Estimated by a model fitted to DFT

{"formula": "α-quartz SiO2", "sg": "P3221", "case": "Ba substituting for Si next to an extra, interstitial Si atom", "xc": "estimated HSE06", "pair binding energy (Ba_Si(-1) + Si_i(+2) → Ba_Si–Si_i(+1)) [eV]": 4.83}
{"formula": "monoclinic HfO2", "case": "interstitial Cu atom next to interstitial Cr", "xc": "ML-predicted HSE06", "binding energy (attraction positive) for Cr_i(0) + Cu_i(+1) → Cr_i–Cu_i(+1) [eV]": 0.53}
{"formula": "4H-SiC", "case": "one B atom in place of a host C atom directly beside the Bi_Si substitutional defect", "xc": "surrogate HSE06", "binding energy (positive if they attract) (B_C(-1) + Bi_Si(-1) → B_C–Bi_Si(-2)) [eV]": -0.18}
{"formula": "diamond cubic Si", "sg": "Fd-3m", "case": "O_Si-C_i complex", "xc": "surrogate HSE06", "binding energy (positive if they attract) (O_Si(0) + C_i(0) → O_Si–C_i(0)) [eV]": 3.1}